Estimates, from a fitted model

For each compound: ML-estimated incompressibility [GPa]; ML-estimated volume per atom [Å³]; ML-estimated thermal conductivity [W/m·K]
MgAl2Cu2O6, 140 10.30 5.1
Cr1 I6 Ni4 O22, 43.9 13.83 1.7
Rb0.664Cs0.166Fe1.72Se2, 21.4 25.5 1.3
VBPb (Cmcm), 107 14.75 11
Hf1 Pd2 Si2, 174 15.30 31
NaRu2P2, 88 15.81 20
CrCu2.06Ba4.94O12 (Im-3), 77 15.99 1.6
Ge2 V1, 135 14.89 10
NaAlGe2O6, 115 10.94 5.4
Nb5Pd9, 203 15.42 44
ZrNi2Sb, 145 15.56 10
Ba2 Bi2 Ca1 Cu2 O8, 65 15.36 1.6
Rb1.98K0.02PdC2, 31.3 26.4 2.3
BP0.75As0.25O4 (I-4, no. 82), 51 10.81 14
C3 Ge1 Mo2, 282 10.80 39
As3 Ba7 F5 Fe3 N2, 54 22.2 1.6